Compound & Symmetry & Theory & Volume [Å3/atom] \\
\hline
FHo2KO3 & P21/m & ML-r²SCAN+rVV10 & 15.3 \\
intermetallic TiTa2Sn & Cmcm & ML-DFT-r2SCAN & 18.9 \\
C5CoN5Rb2S5Zn & Pmn21 & ML-r²SCAN+rVV10 & 21.2 \\
AuF7La4O9Si2Ti & Cmcm & ML-DFT-r2SCAN & 14.8 \\
Cs9Ir4P12Pd8 & Pbcn & ML-DFT-r2SCAN & 27.2 \\
LaTi4Si16Ir6 & Pm & ML-DFT-PBEsol & 15.0 \\
Hf11C8 & P2/m & ML-DFT-r2SCAN & 14.5 \\
CaO4PdSc3Te3 & R-3c & ML-DFT-r2SCAN & 18.2 \\
intermetallic Ca2YPd4Sn3 & P-4m2 & ML-DFT-r2SCAN & 22.8 \\
SrLa2SnTe2 & Pmmn & ML-DFT-r2SCAN & 36.0 \\
CsH9La14Te8 & P-31m & ML-r²SCAN+rVV10 & 26.9 \\
potassium yttrium bismuth sulfide K3YBi2S6 & Cmce & ML-r²SCAN+rVV10 & 26.4 \\
yttrium cobalt selenide Y2Co2Se5 & P-4m2 & ML-r²SCAN+rVV10 & 23.2 \\
H2N4WZr & P-1 & ML-r²SCAN+rVV10 & 11.3 \\
Sr3La2CdO8 & C2/c & ML-r²SCANh & 16.5 \\
CaLa4O13Si3 & P-3 & ML-r²SCAN+rVV10 & 13.4 \\
potassium barium tantalum sulfide KBa3TaS6 & R-3c & ML-r²SCAN+rVV10 & 27.5 \\
CaO2 & Pna21 & ML-rev-vdW-DF2 & 12.4 \\
calcium digermanide & I41/amd & ML-DFT-r2SCAN & 22.7 \\
GeO7P2Rb2 & C2/c & ML-DFT-r2SCAN & 16.8 \\
hafnium zirconium aluminum nitride Hf21Zr3Al4N12 & P21/m & ML-DFT-r2SCAN & 15.2 \\
vanadium molybdenum gold boride VMo4AuB2 & I4/mcm & ML-DFT-r2SCAN & 12.9 \\
Zn11(CN2)10(SH)F & Imm2 & ML-r²SCAN+rVV10 & 13.0 \\
lutetium ruthenium boride Lu2RuB6 & Pbam & ML-DFT-r2SCAN & 10.13 \\